Compound, Space group, Case, Theory, Remark, Result
Ge16RuTa15, No. 8, -, ML-r2SCAN, -, bulk modulus 180 GPa
Ag2Cr3VTe8, R-3m, -, ML-r2SCAN, -, bulk modulus 59 GPa
Cs2OSe2, No. 26, (110) surface plane, ML-r2SCAN, -, ionization energy 3.7 eV
Si0.6Ga0.4O1.8–Ge interface, -, -, ML-r²SCAN with hybrid band edges, a learned potential made the glass; this method failed a lab check, electron barrier 2.6 eV
"glassy Hf–Ba–Zr–O–N (15.1 at.% Hf, 13.9 at.% Ba, 13 at.% Zr, 33.6 at.% O and 24.4 at.% N)", -, -, ML-r²SCAN+rVV10, a learned potential made the glass, formation energy -2.6 eV/atom
YGe2N3, P63mc, -, ML-r2SCAN, -, shear modulus 79 GPa
As2BaO8Pt, No. 14, "(110) surface plane, from the bulk band edges", ML-HSE06, -, ionization energy 8.0 eV
Nb3S2, I4/mmm, -, ML-r2SCAN, -, phonon-limited resistivity at 300 K 30 μΩ cm
amorphous C81Al19 oxynitride with 29% N, -, -, ML-r2SCAN, a learned potential made the glass, static dielectric constant 6.2
K4MgSb2, R-3m, (10-11) surface, ML-r²SCAN+rVV10, -, surface energy 0.3 J/m²
BO3RbSr, No. 194, -, ML-r2SCAN, without LO-TO splitting, highest zone-center phonon 1297 cm⁻¹
Ba2CaN4W, No. 70, "Ca_i migration, ion charge: 2, path: the easiest", ML-r²SCAN on a learned potential's paths, -, migration barrier 0.8 eV
CsPbF3(100) [Pm-3m]/InN(11-20) [P6_3mc] heterointerface, -, -, ML-r²SCAN+rVV10 with HSE06 band edges, -, valence offset (film less substrate) 0.1 eV
CuCl(110) [F-43m]/Rh2O3(001) [Pbcn] heterointerface, -, -, ML-r²SCAN+rVV10 with HSE06 band edges, -, valence offset (film less substrate) 0.5 eV
C4OSr8, No. 166, -, ML-r2SCAN, -, estimated band gap 0.0 eV
HfPt/Al2O3 interface, -, -, ML-r2SCAN, a learned potential made the glass, unrelaxed work of separation 3.0 J/m²
Th3P4(110) [I-43d]/BaSiF6(11-20) [R-3m] heterointerface, -, -, ML-r²SCAN+rVV10 with HSE06 band edges, -, valence offset (film less substrate) 6.2 eV
"SrHfO3/LaY0.5Al0.5O3 heterojunction, strained to KTaO3 (001)", -, -, an ML model of a dielectric-dependent hybrid + spin-orbit coupling, this method failed a lab check, electron barrier from the first layer into the second 0.8 eV
Sr2PdCeO6, R-3, -, ML-HSE06, -, estimated band gap 3.0 eV
"Ga0.8125Al0.1875As/In0.4375Al0.125Ga0.4375P heterojunction, strained to InP (110)", -, -, ML-HSE06 + spin-orbit coupling, this method failed a lab check, electron barrier from the first layer into the second 0.2 eV
V(110) on a Ta-terminated 211 MAX-structured Ta2AlC(0001) substrate, -, -, ML-r²SCAN+rVV10, this method failed a lab check, work of separation 5.3 J/m²
CRh3Zn, No. 221, (111) surface plane, ML-r2SCAN, -, work function 5.2 eV
TiP2O7 (titanium(IV) pyrophosphate), No. 2, -, ML-r²SCAN+U and HSE06, -, static dielectric constant 10
monolayer phosphorene/graphite, -, -, ML-r²SCAN+rVV10 with HSE06 band edges, this method failed a lab check, electron barrier 0.7 eV
Ge8La4Li3Mg, No. 17, (101) surface plane, ML-r2SCAN, -, surface energy 0.9 J/m²
Cu14Si8Sn7Pd8, Cmmm, -, "ML-r²SCAN, quasi-harmonic to first order", -, mean linear thermal expansion at 300 K by r2SCAN 15 10⁻⁶/K
CeB2, P6/mmm, (10-11) surface, ML-RPBE, -, adsorption energy of CO by RPBE -1.8 eV
Sc2InN3, C2/m, -, ML-r2SCAN, -, electronic permittivity by r2SCAN 9
Hf(0001) on LiAlO2(100) (γ-LiAlO2 structure), -, -, ML-r²SCAN+rVV10, this method failed a lab check, work of separation 1.2 J/m²
YPSe3, P21, -, ML-r²SCAN+rVV10, -, formation energy -1.1 eV per atom
Ni2Sc2Te, No. 65, -, ML-r2SCAN, -, estimated band gap 0.0 eV
B3Ir2NZr9, No. 63, -, ML-r2SCAN, -, bulk modulus 165 GPa